Surrogate-model predictions

film of Na(110) on Rh(111) by estimated r2SCAN+rVV10 -> ideal work of separation 1.6 J m⁻²